Learned estimates of DFT results for known or invented materials (not simulated directly):

Rb₂KEuCl₆ (space group Fm-3m) / ML-r²SCAN+rVV10 / hole effective mass: 4.6 m_e